# Machine-learning estimates for possibly hypothetical materials

We ran ML-r2SCAN+rVV10 on CaAg2SiO4 (space group I-42m) and found that its electron mass (along c) is 0.41 m_e.
We ran ML-r2SCAN+U on Rb2MoWO2(PO4)2 (space group P41212) and found that its electron mass (along c) is 7.8 m_e.
We ran ML-r²SCAN on triclinic TcMo2In17SbO36 (space group P1) and found that its electron mass (along c) is 1.85 m_e.
When orthorhombic Ba2CaSrO4 (space group Amm2) is calculated with ML-r²SCAN, the electron mass (along c) is 0.78 m_e.
When orthorhombic Gd2SbS5Br (space group Pnma) is calculated with ML-r²SCAN, the electron mass (along c) is 2.22 m_e.
When triclinic ThLiRbS3 (space group P-1) is calculated with ML-r²SCAN, the electron mass (along c) is 1.39 m_e.
We ran ML-r²SCAN on trigonal ZnMgLiPS (space group P3m1) and found that its electron mass (along c) is 0.56 m_e.
We ran ML-r2SCAN+U+rVV10 on monoclinic plutonium pentafluoride (PuF5) (space group C2/c) and found that its electron mass (along c) is 7.2 m_e.
We ran ML-r2SCAN+rVV10 on monoclinic P8H6Br2Se4 (space group P2_1/c) and found that its electron mass (along c) is 1.07 m_e.
When orthorhombic Al3LiS5 (space group Pbam) is calculated with ML-r²SCAN, the electron mass (along c) is 0.64 m_e.
We ran ML-r2SCAN+U on rhombohedral Ni3Cu3CaK2F21 (space group R-3m) and found that its electron mass (along c) is 5.8 m_e.
When orthorhombic Y2TlLiS4 (space group Cmcm) is calculated with ML-r²SCAN, the electron mass (along c) is 1.91 m_e.
When Hf4H9Li2MoVO9 (space group C2/m) is calculated with ML-r2SCAN+U+rVV10, the electron mass (along c) is 4.9 m_e.
When monoclinic HfCu2Ba2S5 (space group C2/m) is calculated with ML-r²SCAN, the electron mass (along c) is 0.92 m_e.
When monoclinic Ta2Y3Sr6PN12 (space group P2_1/c) is calculated with ML-r²SCAN, the electron mass (along c) is 0.79 m_e.
When Ba3MgMn3TiO12 (space group Pma2) is calculated with ML-r2SCAN+U, the electron mass (along c) is 2.42 m_e.